- Bi$_{5}$Sn$_{14}$CuSe$_{7}$S$_{15}$ in No. 8: ML-r²SCAN, averaged at 300 K, over all directions average hole effective mass 0.75 m₀